Machine-learning estimates, not calculations

perovskite YScO₃(001) with a cubic CoGa(110) overlayer was studied in ML-predicted r²SCAN+rVV10 (remark: this method failed a lab check: work of separation), where its work of separation W_sep equals 1.39 J/m^2.
tetragonal Ba₃SiO₅(001) with a hexagonal NaO(101̄0) overlayer was studied in ML-predicted r²SCAN+rVV10, where its work of separation W_sep equals 0.93 J/m^2.
perovskite NdScO₃(100) with an orthorhombic Y₃Ge₄(001) overlayer was studied in ML-predicted r²SCAN+rVV10 (remark: this method failed a lab check: work of separation), where its work of separation W_sep equals 1.57 J/m^2.
Within ML-predicted r²SCAN+rVV10, tetragonal CuGaS₂(101) with an orthorhombic SrCO₃(001) overlayer is found to have a work of separation W_sep of 0.48 J/m^2.
orthorhombic Ca₂Ga₂O₅(010) with an orthorhombic Cr₃C₂(001) overlayer was studied in ML-predicted r²SCAN+rVV10 (remark: this method failed a lab check: work of separation), where its work of separation W_sep equals 2.78 J/m^2.
Within ML-predicted r²SCAN+rVV10, Fm-3m NdSb(100) on Pm-3m TbMg(110) is found to have a work of separation W_sep of 1.13 J/m^2.
Within ML-predicted r²SCAN+rVV10, Al₃Sc(111) deposited on tungsten carbide-type TaN(101̄0) (remark: this method has passed no lab check, and failed one on pairs that react) is found to have a work of separation W_sep of 2.08 J/m^2.
orthorhombic InSbS₃(001) with a hexagonal Pm(0001) overlayer was studied in ML-predicted r²SCAN+rVV10 (remark: this method failed a lab check: work of separation), where its work of separation W_sep equals 2.67 J/m^2.